Estimates, from a fitted model

# ML-estimated forbidden gap [electronvolts]; ML-estimated highest phonon frequency ω_max [cm⁻¹]
Rb2Ga3AgS6 is 2.77 418
cubic HfRb2Br6 [Fm-3m] is 3.98 221
HfCe3O8 is 3.03 597
Cd0.84Ga0.16O is 2.50 501
Lu3Ta0.85I0.15O7 is 4.14 876
monoclinic LaLiS2 [C2/c] is 3.09 344
InZn2VO6 is 2.86 808
MgSiAg2Se4 is 2.50 426